Machine-learning estimates, not calculations

Q: What does ML-predicted HSE06 give for Mg on Ga's site next to Mn on Ga's site in beta-Ga2O3 (remark: shallow levels aren't counted)?
A: The thermodynamic 0/-1 level above the valence band is 2.14 eV.

Task: estimate the ML-HSE06 result for a Cr_i interstitial beside phosphorus in place of one indium atom in cubic InP [F-43m] (remark: shallow levels aren't counted).
Answer: energy of the +1/0 transition above the valence band top 0.97 eV

Q: What does ML-predicted HSE06 give for the Fe_i-O_i complex in silicon (remark: shallow levels aren't counted)?
A: The E(+1/0) − E_VBM is 0.75 eV.

Q: What does ML-HSE06 give for La on Ga's site next to Na on Ga's site in In0.5Ga0.5As, with In and Ga in alternate (001) planes (the real alloy is mostly random) (remark: shallow levels aren't counted)?
A: The position of the 0/-1 level above the VBM is 0.21 eV.

Q: What does estimated HSE06 give for the O vacancy next to an extra, interstitial F atom in monoclinic ZrO2 [P21/c] (remark: shallow levels aren't counted)?
A: The +1/0 level relative to the VBM is 4.18 eV.

Q: What does ML-HSE06 give for the Mn_Al-Al_i pair in wurtzite AlN (remark: shallow levels aren't counted)?
A: The energy of the -1/-2 transition above the valence band top is 5.59 eV.

Task: estimate the surrogate HSE06 result for the P_O substitutional defect as a nearest neighbour of an extra Cu atom between lattice sites in quartz (SiO2) [P3221] (remark: shallow levels aren't counted).
Answer: +3/+2 level relative to the VBM 0.73 eV

Q: What does ML-HSE06 give for a vacancy of Si next to interstitial Mn in 4H-SiC [P63mc] (remark: shallow levels aren't counted)?
A: The -1/-2 ionization level above the VBM is 2.7 eV.

Q: What does ML-estimated HSE06 give for Fe on B's site next to interstitial C in zinc-blende BN (remark: shallow levels aren't counted)?
A: The location of ε(+2/+1) above the valence band edge is 0.57 eV.

Task: estimate the ML-predicted HSE06 result for the nearest-neighbour configuration of one Ca atom in place of a host Sn atom and an extra Be atom between lattice sites in rutile SnO2 (remark: shallow levels aren't counted).
Answer: position of the +1/0 level above the VBM 0.46 eV

Q: What does ML-predicted HSE06 give for the Se_Sb-Si_Ga pair in zinc-blende GaSb (remark: shallow levels aren't counted)?
A: The ε(+2/0) above the valence band maximum is 0.5 eV.

Q: What does ML-HSE06 give for the complex formed by a Nb-for-Hf substitution and a vanadium interstitial in polar orthorhombic hafnium oxide [Pca2_1] (remark: shallow levels aren't counted)?
A: The (5−/4−) defect level above the top of the valence band is 6.03 eV.

Task: estimate the surrogate HSE06 result for Ca on Ga's site next to Hf on Ga's site in alpha-GaN (remark: shallow levels aren't counted).
Answer: thermodynamic charge transition level (+1/0) from the valence band 0.15 eV

Task: estimate the surrogate HSE06 result for a vacancy left by a missing Si atom and interstitial H on neighbouring sites in orthorhombic Si2N2O (remark: shallow levels aren't counted).
Answer: transition level for 0/-1 relative to the VBM 1.91 eV

Task: estimate the ML-HSE06 result for one P atom in place of a host Ge atom and interstitial Cl on neighbouring sites in diamond-cubic Ge [Fd-3m] (remark: shallow levels aren't counted).
Answer: ε(+1/0) above the valence band maximum 0.38 eV

Task: estimate the estimated HSE06 result for a vacancy left by a missing Be atom and the In_Be substitutional defect on neighbouring sites in wurtzite BeO (remark: shallow levels aren't counted).
Answer: transition level above valence band (0/-1) 1.95 eV

Q: What does estimated HSE06 give for the 1NN complex of the Li_Mo substitutional defect with N occupying one S site in 2H-MoS2 [P63/mmc] (remark: shallow levels aren't counted)?
A: The (-2/-3) level measured from the valence band maximum is 1.15 eV.

Q: What does estimated HSE06 give for an interstitial H atom as a nearest neighbour of the Fe_C substitutional defect in diamond (C) (remark: shallow levels aren't counted)?
A: The 0/-1 level, VBM-referenced is 3.82 eV.

Task: estimate the surrogate HSE06 result for a Co interstitial beside a Ca atom occupying a W site in bulk 2H-WSe2 (remark: shallow levels aren't counted).
Answer: ε(+1/0) above the valence band maximum 0.05 eV

Task: estimate the estimated HSE06 result for the first-neighbour pair formed by an extra Mn atom between lattice sites and one Hf atom in place of a host Y atom in cubic Y2O3 (remark: shallow levels aren't counted).
Answer: thermodynamic charge transition level (+5/+4) from the valence band 0.52 eV

Task: estimate the estimated HSE06 result for a nearest-neighbor pair of a missing Zr atom and La on the Si site in zircon, ZrSiO4 (remark: shallow levels aren't counted).
Answer: E(-4/-5) − E_VBM 3.15 eV

Q: What does ML-predicted HSE06 give for the first-neighbour pair formed by the Si-on-Zn substitution and Re substituting for In in InGaZnO4 [P2/m] (an ordered alloy) (remark: shallow levels aren't counted)?
A: The transition level above valence band (+3/+2) is 2.31 eV.

Q: What does ML-estimated HSE06 give for the Cd_La-Mo_La complex in hexagonal La2O3 [P-3m1] (remark: shallow levels aren't counted)?
A: The thermodynamic charge transition level (+2/+1) from the valence band is 2.45 eV.

Q: What does surrogate HSE06 give for a vacancy of Ce next to a vacancy of Ce in ceria (CeO2) [Fm-3m] (remark: shallow levels aren't counted)?
A: The transition level for 0/-2 relative to the VBM is 1.35 eV.

Q: What does ML-HSE06 give for the nearest-neighbour pair of Y occupying one Sr site and Ta substituting for Sr in antiferrodistortive SrTiO3 (remark: shallow levels aren't counted)?
A: The thermodynamic charge transition level (+4/+3) from the valence band is 2.82 eV.

Task: estimate the ML-HSE06 result for a complex of an Y atom occupying a Ti site and a Cr_i interstitial in anatase TiO2 [I41/amd] (remark: shallow levels aren't counted).
Answer: ε(0/-1) referenced to the valence band edge 3.61 eV

Q: What does ML-estimated HSE06 give for the Ga_Hf substitutional defect next to one Al atom in place of a host Si atom in HfSiO4 [I41/amd] (remark: shallow levels aren't counted)?
A: The +1/0 level relative to the VBM is 0.25 eV.

Q: What does surrogate HSE06 give for a complex of Be replacing a Ga atom and a W_Ga substitution in zinc-blende GaAs (remark: shallow levels aren't counted)?
A: The transition level above valence band (0/-1) is 1.25 eV.

Task: estimate the ML-predicted HSE06 result for Be at a Si site paired with a Na interstitial in β-Si3N4 [P63/m] (remark: shallow levels aren't counted).
Answer: transition level above valence band (0/-1) 0.76 eV

Task: estimate the ML-estimated HSE06 result for F on the O sublattice directly beside Fe substituting for La in rhombohedral LaAlO3 (remark: shallow levels aren't counted).
Answer: thermodynamic charge transition level (+3/+2) from the valence band 0.1 eV

Q: What does ML-predicted HSE06 give for a Ga atom occupying an O site next to an extra, interstitial Li atom in Cu2O [Pn-3m] (remark: shallow levels aren't counted)?
A: The transition level above valence band (+2/0) is 0.56 eV.

Q: What does ML-predicted HSE06 give for the Ti_Al substitutional defect paired with one Fe atom in place of a host Al atom at nearest-neighbour distance in α-Al2O3 (remark: shallow levels aren't counted)?
A: The ε(-2/-3) − E_V is 7.8 eV.